ML-r2SCAN with HSE06 band edges gives S-site N in MgCdIn4Se4S4 (F-43m, cubic) (under the most favorable growth conditions for the defect) (remark: further charges may be stable) a formation energy with Fermi level in mid gap of 2.97 eV.